Values estimated by a neural network for possibly hypothetical materials (not simulated directly)

When Bi on the Ru site in ordered RuSe0.5S1.5 [No. 4] is calculated with an ML model of the study of a defect (r2SCAN, against HSE06's band edges) (remark: further charges may be stable), the ΔEf of the defect at midgap under optimal growth conditions for its formation is 2.56 eV.
When P on the Si site in Ge2 O6 Si1 [No. 15] (in the growth regime where the defect forms most readily) is calculated with ML-r2SCAN with HSE06 band edges (remark: further charges may be stable), the formation energy ΔEf with the Fermi level at the center of the bandgap is -0.28 eV.
We ran ML-r2SCAN+rVV10 with HSE06 band edges on Y on the Po site in Ba4 Mn2 Po1 S12 Sn2 [No. 7] (in the growth regime where the defect forms most readily) (remark: further charges may be stable) and found that its formation energy ΔEf with the Fermi level at the center of the bandgap is 1.38 eV.
We ran ML-r2SCAN with HSE06 band edges on vanadium on the Na site in K5 Mo4 Na3 O16 [No. 1] (in the growth regime where the defect forms most readily) (remark: further charges may be stable) and found that its formation energy ΔEf with the Fermi level at the center of the bandgap is 0.10 eV.
When C on the As site in sperrylite (PtAs2) (in the growth regime where the defect forms most readily) is calculated with ML-r2SCAN with HSE06 band edges (remark: further charges may be stable), the formation energy ΔEf with the Fermi level at the center of the bandgap is 3.47 eV.
When Sn on the In site in In1 O4 Ta1 [No. 13] (in the growth regime where the defect forms most readily) is calculated with ML-r2SCAN with HSE06 band edges (remark: further charges may be stable), the formation energy ΔEf with the Fermi level at the center of the bandgap is -0.81 eV.
We ran ML-r2SCAN with HSE06 band edges on N on the O site in Ge2 O6 Ti1 [No. 15] (in the growth regime where the defect forms most readily) (remark: further charges may be stable) and found that its formation energy ΔEf with the Fermi level at the center of the bandgap is 2.79 eV.
We ran ML-r2SCAN with HSE06 band edges on Br vacancy in MgBrF [P4/nmm] (in the growth that favours it most) (remark: further charges may be stable) and found that its formation energy ΔEf with the Fermi level at the center of the bandgap is 0.32 eV.
When O on the Te site in Cd1 Cs1 Er1 Te3 [No. 63] (in the growth regime where the defect forms most readily) is calculated with ML-r2SCAN+rVV10 with HSE06 band edges (remark: further charges may be stable), the formation energy ΔEf with the Fermi level at the center of the bandgap is 1.28 eV.
We ran ML-r2SCAN+rVV10 with HSE06 band edges on As on Ge's site in Ge2SeS [Pmc21] (in the growth that favours it most) (remark: further charges may be stable) and found that its formation energy ΔEf with the Fermi level at the center of the bandgap is 1.05 eV.
When a Ca vacancy in Ca1 In2 O4 [No. 62] is calculated with an ML model of the study of a defect (r2SCAN, against HSE06's band edges, with one trapped carrier's self-interaction removed) (remark: further charges may be stable), the ΔEf of the defect at midgap under optimal growth conditions for its formation is 1.89 eV.
We ran ML-r2SCAN with HSE06 band edges on Zr on the U site in O12 Sm6 U1 [No. 148] (in the growth regime where the defect forms most readily) (remark: further charges may be stable) and found that its formation energy ΔEf with the Fermi level at the center of the bandgap is 1.40 eV.
When Sc on the La site in Cl2 H1 La2 N1 [No. 72] is calculated with an ML model of the study of a defect (r2SCAN, against HSE06's band edges) (remark: further charges may be stable), the ΔEf of the defect at midgap under optimal growth conditions for its formation is 1.21 eV.
We ran ML-r2SCAN with HSE06 band edges on a Cu-on-Zn antisite defect in orthorhombic Cu2ZnSiSe4 (in the growth regime where the defect forms most readily) (remark: further charges may be stable) and found that its formation energy ΔEf with the Fermi level at the center of the bandgap is -0.23 eV.
When a Cl vacancy in Bi2 Cl1 O4 Tm1 [No. 123] (in the growth regime where the defect forms most readily) is calculated with ML-r2SCAN with HSE06 band edges (remark: further charges may be stable), the formation energy ΔEf with the Fermi level at the center of the bandgap is -0.72 eV.
We ran ML-r2SCAN with HSE06 band edges on N on the O site in O2 Zr1 [No. 61] (in the growth regime where the defect forms most readily) (remark: further charges may be stable) and found that its formation energy ΔEf with the Fermi level at the center of the bandgap is 1.64 eV.
When Ti on the Al site in hexagonal SrAl2O4 [No. 173] (in the growth regime where the defect forms most readily) is calculated with ML-r2SCAN with HSE06 band edges (remark: further charges may be stable), the formation energy ΔEf with the Fermi level at the center of the bandgap is -0.54 eV.
We ran an ML model of the study of a defect (r2SCAN+rVV10, against HSE06's band edges, with one trapped carrier's self-interaction removed) on Li on the Sn site in K2 Se2 Sn1 [No. 14] (remark: further charges may be stable) and found that its ΔEf of the defect at midgap under optimal growth conditions for its formation is 0.52 eV.
We ran ML-r2SCAN with HSE06 band edges on N on the S site in S5 Sb1 Sc2 [No. 12] (in the growth regime where the defect forms most readily) (remark: further charges may be stable) and found that its formation energy ΔEf with the Fermi level at the center of the bandgap is 2.18 eV.
When Ag on the Al site in Al2 Ca1 S6 Si1 [No. 130] is calculated with an ML model of the study of a defect (r2SCAN+rVV10, against HSE06's band edges, with one trapped carrier's self-interaction removed) (remark: further charges may be stable), the ΔEf of the defect at midgap under optimal growth conditions for its formation is 0.90 eV.
We ran an ML model of the study of a defect (r2SCAN, against HSE06's band edges, with one trapped carrier's self-interaction removed) on W on Ge's site in Sn3GeO8 [Immm] (remark: further charges may be stable) and found that its ΔEf of the defect at midgap under optimal growth conditions for its formation is -1.49 eV.
We ran ML-r2SCAN+rVV10 with HSE06 band edges on Co on the Hg site in Be1 Hg2 Te3 [No. 36] (in the growth regime where the defect forms most readily) (remark: further charges may be stable) and found that its formation energy ΔEf with the Fermi level at the center of the bandgap is 0.48 eV.
When a S vacancy in Ag1 S1 [No. 58] (in the growth regime where the defect forms most readily) is calculated with ML-r2SCAN+rVV10 with HSE06 band edges (remark: further charges may be stable), the formation energy ΔEf with the Fermi level at the center of the bandgap is 0.95 eV.
When an interstitial Al atom in K4 O4 Sn1 [No. 2] (in the growth regime where the defect forms most readily) is calculated with ML-r2SCAN with HSE06 band edges (remark: further charges may be stable), the formation energy ΔEf with the Fermi level at the center of the bandgap is 1.62 eV.